Neural-network predictions (not calculations).

ML-r2SCAN+rVV10 run on K7Sm7Ga5AgS8O14 in P-3m1, trigonal finished: vibrational energy at 0 K = 46 meV atom⁻¹
ML-r2SCAN run on LiBa2TcO6 in Fm-3m finished: phonon band center = 313 cm^-1
ML-r2SCAN+rVV10 run on Ba10H30Cl4MoO6 in P-1, triclinic finished: spacing between the uppermost valence band and the next one of like spin = 0.04 eV
ML-r2SCAN run on Pt5SbBi in Imma, orthorhombic finished: unscreened Drude plasma frequency ħω_p = 3.4 eV
ML-r2SCAN+rVV10 run on Sb(TeO3)Cl in Pnma finished: effective hole mass for density of states calculations = 6 m_0
ML-HSE06 run on ordered CdTe0.25Se0.75 in R3m, rhombohedral, point defect Cl_Te (remark: further charges may be stable) finished: trap depth Ec − Et (1+/0) = 0.0 eV
ML-r2SCAN run on C8H10F3N3O3 in P-1, triclinic finished: first-moment Debye temperature = 2035 K
ML-r2SCAN run on InPd9Hg2 in I4/mmm, tetragonal finished: average volume per atom = 16 A^3/atom
ML-r2SCAN run on TmSIn in P-62m, hexagonal finished: reflectivity at 633 nm = 52 %
ML-r2SCAN with spin–orbit coupling run on C12H8IScO2 in P-1 finished: r2SCAN+SOC band gap = 2.7 eV
ML-r2SCAN run on Ba2Li6MgSi3Te12 in Pc, monoclinic finished: ρ_calc = 4.3 g/cm³
ML-r2SCAN run on TiAu6Sc2 in C2/m, monoclinic finished: unscreened plasma energy (minimum over polarisation directions) = 2.6 eV
ML-r2SCAN run on La6RhZn5 in Immm, orthorhombic finished: reflectivity at 633 nm = 58 %
ML-r2SCAN+rVV10 run on Be(0001) on AlF3(10−10) (rhombohedral trifluoride structure) (remark: this method failed a lab check) finished: metal–substrate work of adhesion Wa (not exceeding 2σ_metal) = 0.21 J/m^2
ML-HSE06 with spin–orbit coupling run on In0.5Al0.1875Ga0.3125As/InP0.625Sb0.375 on AlAs0.6875Sb0.3125(110) finished: estimated band gap of In0.5Al0.1875Ga0.3125As = 1.0 eV
ML-r2SCAN run on Mo3PdO in Cmcm finished: reflectivity at 650 nm = 62 %
ML-HSE06 with spin–orbit coupling run on junction between Al0.125Ga0.875N and In0.125Al0.125Ga0.75N (substrate: Mg0.1875Zn0.8125O(10−10)) finished: estimated band gap of In0.125Al0.125Ga0.75N = 2.9 eV
ML-r2SCAN+U and HSE06 run on Co2(TeO3)F2 in Pnma finished: phonon contribution to the static permittivity = 5
ML-r2SCAN+rVV10 run on Tl2ScTe3 in Immm, orthorhombic finished: atomization energy per atom = 3.5 eV atom⁻¹
ML-r2SCAN run on ZnV2S4 in Ima2, orthorhombic finished: vibrational energy at 0 K = 44 meV atom⁻¹
ML-r2SCAN+rVV10 run on Zn4CoS5 in I-4, tetragonal, neutral point defect V_S, at the S-rich extreme finished: change in net magnetisation = 0.0 μ_B
ML-r2SCAN run on GeW3Se3 in I4, tetragonal finished: unscreened Drude plasma frequency ħω_p = 1.5 eV
ML-HSE06 run on TlNdMo2O8 in P4/nnc, tetragonal (remark: 4f levels left out) finished: estimated lowest direct bandgap = 4.6 eV
ML-r2SCAN+U run on holmium cobaltite in Pnma, orthorhombic finished: transverse acoustic velocity = 3.6 km s⁻¹